YSc₃TeS₂N₂ (space group P-1) by ML-DFT-r2SCAN (remark: without LO-TO splitting) -> top zone-centre optical mode 621 1/cm
Ti16Sn8O47Te (space group Cm) by ML-DFT-r2SCAN (remark: without LO-TO splitting) -> top zone-centre optical mode 810 1/cm
FrZnBP₂O₈ (space group C2/c) by ML-r²SCANh (remark: without LO-TO splitting) -> top zone-centre optical mode 1296 1/cm
AgAl5S8 (space group F-43m) by ML-DFT-r2SCAN (remark: without LO-TO splitting) -> top zone-centre optical mode 466 1/cm